| compound | symmetry | case | theory | remark | result |
|---|---|---|---|---|---|
| Y in Cu at 650 K | - | - | ML-r2SCAN meta-GGA | - | Gibbs free energy of grain boundary segregation -1.4 eV |
| Si with an amorphous Sr₀.₇Ga₀.₃O₁.₁₅ overlayer | - | - | ML-r2SCAN with hybrid band edges | a learned potential made the glass; this method failed a lab check | electron barrier height 0.9 eV |
| amorphous SiO2/HfO2 with an oxide layer of 75% Ba and 25% Tl | - | - | ML-r2SCAN meta-GGA | a learned potential made the glass; this method failed a lab check; the HfO2 is largely crystalline | threshold voltage shift -1.33 V |
| Ti₁₇CrO₃ | R3m, No. 160 | - | ML-r2SCAN meta-GGA | - | bulk modulus B_0 134 GPa |
| HfSb₂ | Pnnm, No. 58 | - | ML-r2SCAN meta-GGA | - | predicted band gap E_g 0.0 eV |
| YPd2Pb | Fm-3m | - | ML-r2SCAN meta-GGA | - | plasma energy 5.0 eV |
| Sc3S4 | Fd-3m | (110) surface | an ML model of the study of adsorption in HSE06 (starting from r2SCAN's structures) | - | adsorption energy E_ads of OH calculated with the HSE06 hybrid functional -1.6 eV |
| HoS(100)/ZnSe(110) interface | - | - | ML-r2SCAN+rVV10 | this method failed a lab check | ideal work of separation (W_sep) 0.9 J m-2 |
| amorphous C₆₂Cu₂₂Mo₁₆ | - | - | ML-r2SCAN meta-GGA | a learned potential made the glass | mass density (ρ) 6.4 g/cm³ |
| CaTiO₃(010)/PbClF(001) interface | - | - | ML-r2SCAN+rVV10 | this method failed a lab check | ideal work of separation (W_sep) 0.7 J m-2 |
| Mo₃Ge | Fm3̄m, No. 225 | molybdenum–germanium anti-site defect pair, charge: 0 | ML-r2SCAN meta-GGA | - | antisite pair formation energy (nearby sites) 1.8 eV |
| PbGa2O4 | P21/c | (010) surface | ML-r2SCAN meta-GGA | - | ionization energy 6.3 eV |
| wurtz-stannite Cu₂ZnSiS₄ | - | Mg incorporated on the Zn sublattice (Mg_{Zn}) | ML-r2SCAN+rVV10 with HSE06 band edges | further charges may be stable | (0/−1) level relative to the valence band maximum 2.6 eV |
| La₃CoGa₂ | C2/c, No. 15 | - | ML-r2SCAN meta-GGA | - | plasma energy 1.8 eV |
| YOF(0001)/MgBe₂N₂(0001) interface | - | - | ML-r2SCAN+rVV10 | this method failed a lab check | ideal work of separation (W_sep) 0.5 J m-2 |
| BeZnP₄ | Pna2₁, No. 33 | - | ML-HSEsol | - | predicted band gap E_g 1.9 eV |